compound & symmetry & functional & shear modulus [GPa] \\
\hline
tetragonal Al₃GaPt₄Sr₂ & P-4m2, tetragonal & ML-DFT (r2SCAN) & 25.2 \\
trigonal ThY₄Se₃ & P3m1, trigonal & ML-DFT (PBEsol) & 34.1 \\
hexagonal AgCuSr₂As₂ & P-6m2, hexagonal & ML-r²SCAN+rVV10 & 40.5 \\
BiMgSi3 & I4mm & ML-DFT (r2SCAN) & 20.8 \\
monoclinic La₂NiO₅ & Cc, monoclinic & ML-r²SCAN+U & 55 \\
monoclinic Ni₁₂Fe₉InY & C2, monoclinic & ML-DFT (r2SCAN) & 65 \\
trigonal Ti₈Ta₃Hf₉C₈Se₆ & P-31m, trigonal & ML-DFT (r2SCAN) & 107 \\
rhombohedral CdPO₃ & R-3m, rhombohedral & ML-DFT (r2SCAN) & 31.1 \\
YMoBO6 & P21 & ML-DFT (r2SCAN) & 43.0 \\
La2Sc3Ag8Ru12 & R-3m & ML-DFT (r2SCAN) & 44.0 \\
hexagonal Ba₅Sb₃ & P6₃/mcm, hexagonal & ML-r²SCAN+rVV10 & 16.9 \\
tetragonal AuNi₄Tl₂Mn & I4/mmm, tetragonal & ML-DFT (r2SCAN) & 34.6 \\
monoclinic Au₃NbTi₂Ta₃ & P2₁/m, monoclinic & ML-DFT (r2SCAN) & 59 \\
triclinic NbY₄C₄ & P-1, triclinic & ML-DFT (r2SCAN) & 69 \\
cubic PdCdBa & P2₁3, cubic & ML-DFT (r2SCAN) & 11.0 \\
hexagonal GeSi₆C₇ & P6₃, hexagonal & ML-DFT (r2SCAN) & 195 \\